Calculated results with some random noise added

| Compound | Space group | Case | Method | Result |
|---|---|---|---|---|
| monoclinic ZrO2 | - | O interstitial immediately neighbouring substitutional Ti on the Zr site | approximate HSE06 | fixed-charge binding energy (q = 0) -0.08 eV |
| wurtzite GaN | - | indium substituting for gallium paired with indium substituting for gallium | approximate HSE06 | binding energy with pair and constituents neutral 0.17 eV |
| HfO2 | Pca21 | first-neighbour pair formed by the La_Hf substitutional defect and Zr on the Hf sublattice | approximate HSE06 | energy released by the reaction La_Hf(-1) + Zr_Hf(0) → La_Hf–Zr_Hf(-1) -0.07 eV |
| β-Ga2O3 | - | substitutional Ca on the Ga site directly beside a single Ti atom replacing Ga | approximate HSE06 | E_B (neutral) 3.36 eV |